RuAs2 (010) contacted by Zr3Al3C5 (0001) by ML-r2SCAN+rVV10 with HSE06 band edges (remark: this method failed a lab check) => Ec − EF at the interface 0.08 eV
CaMg2As2 (0001) contacted by WTe2 (001) by ML-r2SCAN+rVV10 with HSE06 band edges (remark: this method failed a lab check) => Ec − EF at the interface 1.88 eV
AgAlS2 (101) contacted by NdSe (100) by ML-r2SCAN+rVV10 with HSE06 band edges (remark: this method failed a lab check; 4f levels left out) => Ec − EF at the interface 0.83 eV
Ba2ZnO3 (001) contacted by ScAs (100) by ML-r2SCAN+rVV10 with HSE06 band edges (remark: this method failed a lab check) => Ec − EF at the interface 1.21 eV
MgPSe3 (0001) contacted by TiC (100) by ML-r2SCAN+rVV10 with HSE06 band edges (remark: this method failed a lab check) => Ec − EF at the interface 0.81 eV
hexagonal GaN (10-10) contacted by HoHg (100) by ML-r2SCAN+rVV10 with HSE06 band edges (remark: this method failed a lab check; 4f levels left out) => Ec − EF at the interface 0.90 eV
ZnWO4 (110) contacted by PrMg (111) by ML-r2SCAN+rVV10 with HSE06 band edges (remark: this method failed a lab check; 4f levels left out) => Ec − EF at the interface 0.25 eV
BaCu2O2 (100) contacted by TaC (100) by ML-r2SCAN+rVV10 with HSE06 band edges (remark: this method failed a lab check) => Ec − EF at the interface 0.68 eV
Sc2O3 (100) contacted by HfRu (100) by ML-r2SCAN+rVV10 with HSE06 band edges (remark: this method failed a lab check) => Ec − EF at the interface 1.23 eV
Fm-3m Au(111) on R-3c GaF3(0001), fit 2 by ML-r2SCAN+rVV10 with HSE06 band edges (remark: this method failed a lab check) => Ec − EF at the interface 2.11 eV
P6422 TaSi2(10-10) on P42/nmc ZrO2(001), fit 3 by ML-r2SCAN+rVV10 with HSE06 band edges (remark: this method failed a lab check) => Ec − EF at the interface 1.11 eV
BaCu2Se2 (100) contacted by Nb3Sn (110) by ML-r2SCAN+rVV10 with HSE06 band edges (remark: this method failed a lab check) => Ec − EF at the interface 0.78 eV
cubic PbTiO3 (100) contacted by TaSe3 (001) by ML-r2SCAN+rVV10 with HSE06 band edges (remark: this method failed a lab check) => Ec − EF at the interface 1.98 eV
P42/mnm MoO2(100) on P-3m1 Rb2PtC2(10-10) by ML-r2SCAN+rVV10 with HSE06 band edges (remark: this method failed a lab check) => Ec − EF at the interface 1.56 eV
tetragonal GeO2 (100) contacted by HfGe2 (010) by ML-r2SCAN+rVV10 with HSE06 band edges (remark: this method failed a lab check) => Ec − EF at the interface -0.08 eV
LaBr3 (11-20) contacted by Li (100) by ML-r2SCAN+rVV10 with HSE06 band edges (remark: this method failed a lab check) => Ec − EF at the interface 0.52 eV
YNiBi (110) contacted by Mo (100) by ML-r2SCAN+rVV10 with HSE06 band edges (remark: this method failed a lab check) => Ec − EF at the interface 0.27 eV
P63/mmc PdTe(10-10) on F-43m ScAuSn(110) by ML-r2SCAN+rVV10 with HSE06 band edges (remark: this method failed a lab check) => Ec − EF at the interface 0.27 eV
K2PtS2 (011) contacted by TaNi3 (010) by ML-r2SCAN+rVV10 with HSE06 band edges (remark: this method failed a lab check) => Ec − EF at the interface 0.47 eV
tetragonal ZrO2 (001) contacted by RuO2 (101) by ML-r2SCAN+rVV10 with HSE06 band edges (remark: this method failed a lab check) => Ec − EF at the interface 2.66 eV
P63/mcm Hf5Ge3(10-10) on C2/m Y2Si2O7(010), fit 3 by ML-r2SCAN+rVV10 with HSE06 band edges (remark: this method failed a lab check) => Ec − EF at the interface 1.53 eV
Fm-3m YB12(111) on Fm-3m ZrO2(111) by ML-r2SCAN+rVV10 with HSE06 band edges (remark: this method failed a lab check) => Ec − EF at the interface 1.33 eV
La2O2S (01-11) contacted by TiN (100) by ML-r2SCAN+rVV10 with HSE06 band edges (remark: this method failed a lab check) => Ec − EF at the interface 0.84 eV
CuInTe2 (001) contacted by LaCu2 (10-11) by ML-r2SCAN+rVV10 with HSE06 band edges (remark: this method failed a lab check) => Ec − EF at the interface 0.40 eV